Estimated by a model fitted to DFT

Task: estimate the surrogate r²SCAN+rVV10 result for Fm-3m Ag(110) on Pm-3m YbHg(110).
Answer: separation work 2.1 J/m^2

Q: What does surrogate r²SCAN+rVV10 give for trigonal titanium disulfide (0001) with a cubic rubidium manganese fluoride (100) overlayer?
A: The separation work is 0.4 J/m^2.

Q: What does surrogate r²SCAN+rVV10 give for P63/mmc Be(10-10) on Cmcm Hf3AlN(010)?
A: The separation work is 3.9 J/m^2.

Task: estimate the surrogate r²SCAN+rVV10 result for hexagonal Ti2GaN(0001) with a cubic BaNbO3(100) overlayer.
Answer: separation work 2.8 J/m^2